Rough figures, taken from calculations and perturbed at random

When Sr on the Hf sublattice paired with a single H interstitial at nearest-neighbour distance in monoclinic HfO2 is calculated with approximate HSE06 (remark: the host may rearrange around Sr_Hf–H_i(+2); a lower state of Sr_Hf–H_i(+2) may be missing; the host may rearrange around Sr_Hf(+1)), the fixed-charge binding energy for Sr_Hf(+1) + H_i(+1) → Sr_Hf–H_i(+2) is 0.17 eV.
We ran approximate r2SCAN on F on O moving with a neighbouring V_O with charge +1 in Al2O3 (θ-phase) (remark: At the highest saddle the closed shell isn't the lowest electronic state) and found that its migration barrier (along [0 1 0]) is 3.75 eV.